Estimates for ideal, clean interfaces

compound & theory & separation work [J/m2] \\
\hline
ZnSiAs₂(100) grown on CaHCl(001) & ML-estimated r2SCAN+rVV10 & 0.29 \\